Approximate values from a learned model for possibly hypothetical materials (not first-principles results)

When CoV3Se6 (P-1) is calculated with ML-r²SCAN, the bulk modulus is 60 GPa.
We ran ML-r2SCAN+rVV10 on GeSe monolayer in contact with RhTe2 and found that its unrelaxed work of separation is 0.40 J/m².
When Zr3LiN4 (I4/mmm) is calculated with ML-r²SCAN, the bulk modulus is 227 GPa.
We ran ML-r²SCAN on PdCaCl6 (P-31c) and found that its hole mass is 5.3 m_e.
When the In0.625Al0.0625Ga0.3125As/Cd0.5625Mg0.4375S0.9375Te0.0625 heterojunction, (001) orientation, at the in-plane lattice constant of InP is calculated with ML-HSE06 + SOC (remark: this method failed a lab check), the electron barrier from the first layer into the second is 0.50 eV.
When amorphous Sb16Ga8Se76 is calculated with ML-r2SCAN+D3 (remark: a learned potential made the glass), the formation energy is -0.13 eV/atom.
We ran ML-r2SCAN+rVV10 with HSE06 band edges on a Cu3Au(111)/BaF2(111) stack and found that its electron barrier is 3.69 eV.
When a Zr4Mg3N7(11-20) slab (R3m) is calculated with an ML model of the study of adsorption in HSE06 (starting from r2SCAN's structures), the adsorption energy of H by HSE06 is -0.89 eV.